Properties predicted by machine learning for materials that may not exist.

NiZrAgSe3 (P-6m2, no. 187) was studied in ML-DFT-HSE06, where its predicted E_g equals 0.0 eV.